* SrZnAsF (P4/nmm), 300 K: ML-r2SCAN lattice part of the thermal conductivity along c 2.76 W/m-K
* FeLu2O4 (P-42m), at 300 K: ML-r2SCAN lattice part of the thermal conductivity along c 7.6 W/m-K
* Al2Zn9InGa3S18 (Pcca), 300 K: ML-r2SCAN lattice part of the thermal conductivity along c 6.6 W/m-K
* MgMoO4 (P21/c), at 300 K: ML-r2SCAN lattice part of the thermal conductivity along c 2.26 W/m-K
* AgMgAlF6 (P-31c), 300 K: ML-r2SCAN lattice part of the thermal conductivity along c 1.34 W/m-K
* Ba5Ra3Ag3Ge6Te17 (P2_12_12_1), 300 K: ML-r2SCAN+rVV10 lattice part of the thermal conductivity along c 0.39 W/m-K
* CaYbInTe4 (Pnma), 300 K: ML-r2SCAN+rVV10 lattice part of the thermal conductivity along c 1.37 W/m-K
* NiAs2O6 (C2/c), 300 K: ML-r2SCAN+U lattice part of the thermal conductivity along c 7.8 W/m-K